Surrogate-model predictions

[estimated r2SCAN+rVV10] cubic titanium nickel tin (100) grown on kesterite Cu2ZnGeTe4(001): work per unit area to separate the interface into two free surfaces = 2.54 J/m^2
[estimated r2SCAN+rVV10] hexagonal Pt2B(0001) grown on tetragonal chromium dioxide (101): work per unit area to separate the interface into two free surfaces = 2.03 J/m^2
[estimated r2SCAN+rVV10] rhombohedral bismuth telluride (0001) grown on cubic strontium manganite (100): work per unit area to separate the interface into two free surfaces = 0.64 J/m^2
[estimated r2SCAN+rVV10] cubic PdCu3(100) grown on spinel zinc chromite (100) (remark: this method failed a lab check: work of separation): work per unit area to separate the interface into two free surfaces = 2.09 J/m^2
[estimated r2SCAN+rVV10] tetragonal iron palladium (001) grown on perovskite NdRhO3(100) (remark: this method failed a lab check: work of separation): work per unit area to separate the interface into two free surfaces = 3.8 J/m^2
[estimated r2SCAN+rVV10] cubic YIr2(111) grown on hexagonal magnesium(10-10): work per unit area to separate the interface into two free surfaces = 2.93 J/m^2
[estimated r2SCAN+rVV10] strontium hafnate (001)–aluminum(111) interface (remark: this method failed a lab check: a work of adhesion's change between two substrates): reversible work per unit area to separate the interface into two free surfaces = 1.2 J/m^2
[estimated r2SCAN+rVV10] hexagonal copper scandium oxide (11-22) grown on cubic calcium sulfide (100): work per unit area to separate the interface into two free surfaces = 1.66 J/m^2
[estimated r2SCAN+rVV10] rhombohedral KPrO2(10-14) grown on cubic hafnium oxide (110): work per unit area to separate the interface into two free surfaces = 1.59 J/m^2
[estimated r2SCAN+rVV10] R-3m PtCoO2(01-12) on Pbcm PbO(100) (remark: this method failed a lab check: work of separation): work per unit area to separate the interface into two free surfaces = 0.64 J/m^2
[estimated r2SCAN+rVV10] CaCu5-type ThIr5(11-21) grown on hexagonal niobium diselenide (0001): work per unit area to separate the interface into two free surfaces = 2.23 J/m^2
[estimated r2SCAN+rVV10] hexagonal Zr5Al3C(10-10) grown on cubic Pd3Sn(100): work per unit area to separate the interface into two free surfaces = 4.52 J/m^2